# ML estimates for possibly hypothetical materials (not calculations)

We ran ML-r2SCAN with HSE06 band edges on IrGa on GaN(10-10) (remark: this method failed a lab check) and found that its Schottky barrier Φ_n is 1.05 eV. When LaPt₅ on Si(110), with Be segregated at the interface is calculated with ML-r2SCAN with HSE06 band edges (remark: this method failed a lab check), the Schottky barrier Φ_n is 0.71 eV. When Ni₃Si on F-terminated diamond(100) is calculated with ML-r2SCAN with HSE06 band edges (remark: this method failed a lab check), the Schottky barrier Φ_n is 1.62 eV. We ran ML-r2SCAN with HSE06 band edges on Ni₂Si on diamond(110) (remark: this method failed a lab check) and found that its Schottky barrier Φ_n is 4.38 eV. When Hf₂Ga₃ on ZnO(000-1) is calculated with ML-r2SCAN with HSE06 band edges (remark: this method failed a lab check), the Schottky barrier Φ_n is 0.12 eV. When Y₃Ge₅ on InGaAs₂(001) is calculated with ML-r2SCAN with HSE06 band edges (remark: this method failed a lab check), the Schottky barrier Φ_n is -0.35 eV. When Ti₂Pd₃ on InAs(100) is calculated with ML-r2SCAN with HSE06 band edges (remark: this method failed a lab check), the Schottky barrier Φ_n is -0.37 eV. When Au₃Cu on ZnSe(001) is calculated with ML-r2SCAN with HSE06 band edges (remark: this method failed a lab check), the Schottky barrier Φ_n is 1.22 eV.